Surrogate-model predictions

crystal & theory & remark & work of interfacial separation per unit area [J/m2] \\
\hline
Bi(0001) coating on N-terminated antiperovskite-type Ti$_3$AlN(001) & ML-estimated r²SCAN+rVV10 & this method has passed no lab check, and failed one on pairs that react & 1.45 \\
CuAu(101) on In2O3(01−12) (corundum structure) & ML-estimated r²SCAN+rVV10 & this method failed a lab check: a work of adhesion's change between two substrates & 1.51 \\